## MgF2(110)–Ca(111) interface
ML-r²SCAN+rVV10 results
remark: this method failed a lab check
work of separation: 0.84 J/m²

## monoclinic CsThS2F (P2_1/m)
ML-r²SCAN+rVV10 results
hole mass: 3.5 m_e

## amorphous Si61Mg16Y12Sc11 oxide
ML-r2SCAN meta-GGA results
remark: a learned potential made the glass
estimated gap with tail states: 4.50 eV

## monoclinic BaMn2F8 (C2), (001) surface plane, from the bulk band edges
ML-HSE06 hybrid DFT results
ionization potential: 8.59 eV

## orthorhombic Sn3(NO3)2(N3) (Imm2), migration of the Sn vacancy, ion charge: 1, path: the easiest
ML-r²SCAN on a learned potential's paths results
migration barrier: 1.17 eV

## ZrIn2Ga7Rh10 (P4/mmm)
ML-r2SCAN meta-GGA results
formation energy: -0.69 eV per atom

## orthorhombic SrTeSe3 (P2_12_12_1), vacant Se site
ML-r²SCAN with HSE06 band edges results
remark: further charges may be stable
transition level above valence band (+1/0): 0.50 eV

## SrY2Ga2O7 (I4/mmm)
ML-r2SCAN meta-GGA results
shear modulus: 92 GPa

## Cu7AuIn8O16 (C2/m), (112) surface
ML-r2SCAN meta-GGA results
ionization potential: 5.04 eV

## triclinic Ba3ZnW2O11 (P1)
ML-r2SCAN meta-GGA results
shear modulus: 34.0 GPa

## orthorhombic Ba7Ga4Ge9 (Fmm2)
ML-r2SCAN meta-GGA results
formation energy: -0.63 eV per atom

## amorphous Ag4S78Se18
ML-r²SCAN+rVV10 results
remark: a learned potential made the glass
density: 2.72 g/cm³

## Ba5Hg5Te8Se2 (P3m1)
ML-HSE06 hybrid DFT results
estimated band gap: 0.97 eV

## a-Se75Ta22Ge3
ML-r2SCAN meta-GGA results
remark: a learned potential made the glass
static dielectric constant: 13.6

## tetragonal Sr3P (I-4), (150) surface plane
ML-r2SCAN meta-GGA results
work function: 2.47 eV

## orthorhombic LiSr2AlSn2 (Ibam)
ML-r2SCAN meta-GGA results
estimated band gap: 0.00 eV

## junction between KTa0.25Nb0.75O3 and Ba0.5Ca0.5HfO3, coherently strained to (001)-oriented LaAlO3
an ML model of a dielectric-dependent hybrid+SOC results
remark: this method failed a lab check
electron barrier from the first layer into the second: 2.62 eV

## a-SnO2-In2O3-Nb2O5 (molar ratio 58.2:27:14.9)
ML-r²SCAN+rVV10 results
remark: a learned potential made the glass
formation energy: -2.03 eV/atom

## NaInS2(10-14) [R-3m]/Rb2ZnCl4(010) [Pnma] heterojunction
ML-r²SCAN+rVV10 with HSE06 band edges results
valence offset (film less substrate): 1.94 eV

## a-Al0.48Si0.32Y0.2O1.11N0.37
ML-r2SCAN meta-GGA results
remark: a learned potential made the glass
formation energy: -2.68 eV/atom

## a-ZrO2-TiO2 (25 mol% TiO2, balance ZrO2)
ML-r2SCAN meta-GGA results
remark: a learned potential made the glass
static dielectric constant: 25.1

## ScPt(110) [Pm-3m] deposited on Ge2Sb2Te5(0001) [P-3m1]
ML-r²SCAN+rVV10 results
remark: this method failed a lab check
work of separation: 1.13 J/m²

## tetragonal LiPSe2 (I4_1/amd), (100) surface plane
ML-r²SCAN+rVV10 results
surface energy: 0.25 J/m²

## rhombohedral RbTbS2 (R-3m)
ML-r2SCAN meta-GGA results
hole mass: 0.90 m_e